C15 YRh2(111) on top of monoclinic Y2Si2O7(110) by ML-r2SCAN+rVV10 with HSE06 band edges (remark: this method failed a lab check) -> ΦBn 1.84 eV
Cmcm ScGe(111) on I4/mmm K2HgO2(110) by ML-r2SCAN+rVV10 with HSE06 band edges (remark: this method failed a lab check) -> ΦBn 0.48 eV
I4/mmm ZrH2(101) on P312 SrGeTeO6(0001) by ML-r2SCAN+rVV10 with HSE06 band edges (remark: this method failed a lab check) -> ΦBn 2.21 eV
fcc Au(110) on top of orthorhombic CaB2O4(001) by ML-r2SCAN+rVV10 with HSE06 band edges (remark: this method failed a lab check) -> ΦBn 3.86 eV
cubic Ir3Ge7(100) on top of tetragonal HfO2(001) by ML-r2SCAN+rVV10 with HSE06 band edges (remark: this method failed a lab check) -> ΦBn 1.77 eV
Pm-3m TbHg(100) on R-3m B6As(01-12) by ML-r2SCAN+rVV10 with HSE06 band edges (remark: this method failed a lab check; 4f levels left out) -> ΦBn 1.22 eV
fcc Au(100) on top of sodalite-type Ca4Al6O13(100), fit 2 by ML-r2SCAN+rVV10 with HSE06 band edges (remark: this method failed a lab check) -> ΦBn 2.85 eV
hexagonal Hf(10-10) on top of tetragonal Sr3Ti2O7(001) by ML-r2SCAN+rVV10 with HSE06 band edges (remark: this method failed a lab check) -> ΦBn -0.05 eV
cubic LaMg2(110) on top of cubic ZnS(110) by ML-r2SCAN+rVV10 with HSE06 band edges (remark: this method failed a lab check) -> ΦBn 1.13 eV
hexagonal TaB2(10-11) on top of trigonal HfS2(0001) by ML-r2SCAN+rVV10 with HSE06 band edges (remark: this method failed a lab check) -> ΦBn 0.18 eV
tetragonal MnIr(112) on top of zircon-type TaBO4(110) by ML-r2SCAN+rVV10 with HSE06 band edges (remark: this method failed a lab check) -> ΦBn 1.37 eV
cubic LaMg(100) on top of cubic BaO(100) by ML-r2SCAN+rVV10 with HSE06 band edges (remark: this method failed a lab check) -> ΦBn 0.01 eV
Fd-3m ScNi2(111) on Cmcm Al2TiO5(011) by ML-r2SCAN+rVV10 with HSE06 band edges (remark: this method failed a lab check) -> ΦBn 0.50 eV
hexagonal Ru7B3(10-10) on top of cubic CdTe(111)B by ML-r2SCAN+rVV10 with HSE06 band edges (remark: this method failed a lab check) -> ΦBn 0.44 eV
tetragonal W2B(001) on top of cubic PbS(110) by ML-r2SCAN+rVV10 with HSE06 band edges (remark: this method failed a lab check) -> ΦBn -0.19 eV
tetragonal Fe2B(001) on top of rhombohedral CuGaO2(11-20) by ML-r2SCAN+rVV10 with HSE06 band edges (remark: this method failed a lab check) -> ΦBn 0.95 eV